Crystal  Symmetry  Method  Remark  Highest Γ-point phonon frequency [cm⁻¹]
triclinic ErWO4Br  P-1  ML-r²SCAN  without LO-TO splitting  1003
Sn12B28Se19S3  P-1  ML-r2SCAN+rVV10  without LO-TO splitting  1129
CaCoTeO6  Cc  ML-r2SCAN+U  without LO-TO splitting  719
cubic Sr2TmRuO6 (strontium thulium ruthenium oxide)  Fm-3m  ML-r²SCAN  without LO-TO splitting  818
triclinic CaZnMn3Si5O15  P-1  ML-r2SCAN+U  without LO-TO splitting  1097
triclinic GeAgS  P1  ML-r²SCAN  without LO-TO splitting  373
triclinic Mg6Cd2TeSe4S3  P-1  ML-r2SCAN+rVV10  without LO-TO splitting  353
monoclinic Co5FeO12 (cobalt iron oxide)  C2/m  ML-r2SCAN+U  without LO-TO splitting  616
tetragonal LiMgVO4 (lithium magnesium vanadium oxide)  I-4  ML-r2SCAN+U  without LO-TO splitting  892
orthorhombic Nb5V3GaP6 (niobium vanadium gallium phosphide)  Amm2  ML-r²SCAN  without LO-TO splitting  430
trigonal V2Cr2GaAsO12  P3m1  ML-r²SCAN  without LO-TO splitting  886
orthorhombic ZrTaB4 (zirconium tantalum boride)  Immm  ML-r²SCAN  without LO-TO splitting  799